Q: What does ML-r2SCAN give for Hf3SiC (space group #127)?
A: The imaginary part of the dielectric constant due to interband transitions at 0.5 eV is 38.7.

Q: What does ML-r2SCAN give for Au4Pd10CuGa5Mg2 (space group #44)?
A: The reflectivity at 633 nm is 63.2 %.

Q: What does ML-r2SCAN give for FeSc3O6 (space group #1)?
A: The pressure coefficient of the band gap dE_g/dP is -1 meV/GPa.

Task: estimate the ML-r2SCAN+SOC result for NaAuSe2O8 (space group #14).
Answer: SOC-induced valence-band spin splitting 0.00 meV